Estimates for ideal, clean interfaces

Within ML-predicted r2SCAN+rVV10, HoNiSb(110) on AgAlTe2(101) is found to have an ideal work of separation of 1.09 J/m^2.